# Neural-network predictions for possibly hypothetical materials

With ML-HSE06, we obtain for a F vacancy in triclinic Ba(NF6)2 (P1) (remark: further charges may be stable) an E(0/−) - E_VBM of 4.78 eV.
With ML-r2SCAN, we obtain for a film of crystalline TiNiN2 on ZrO2 (remark: a learned potential made the glass; this method failed a lab check) an EWF of 4.08 eV.
Calculations on B2 ZrIr with ML-r2SCAN yield a resistivity ρ at 300 K of 32.0 micro-ohm cm.
Calculations on the orthorhombic Th3Ga5(110) surface (Cmcm) with ML-r²SCAN+rVV10 yield a vacuum work function of 3.72 eV.